Rough figures, taken from calculations and perturbed at random.

The diffusion activation energy Q obtained with approximate DFT (r2SCAN) for the zinc–vacancy pair moving on the titanium sublattice in hcp Ti (P63/mmc) is about 2.79 eV.
Approximate DFT (r2SCAN) | the tungsten–vacancy pair moving on the cobalt sublattice in hcp Co (P63/mmc) | diffusion activation energy Q | about 2.8 eV
Method: approximate DFT (r2SCAN); property: diffusion activation energy Q; structure: the ruthenium–vacancy pair moving on the platinum sublattice in fcc Pt (Fm-3m) (remark: The final single points moved r2SCAN's barrier by -0.27 eV, so it depends on the k-points, or on which electronic state a run finds); value: about 2.61 eV.
For the diffusion activation energy Q for the molybdenum–vacancy pair moving on the gold sublattice in fcc Au (Fm-3m), the approximate DFT (r2SCAN) value is about 1.38 eV.
